# Estimates from a network trained on simulations for known or invented materials (not first-principles results)

GdIn3O6 in Pca21 by ML-r2SCANh → electronic permittivity 4.26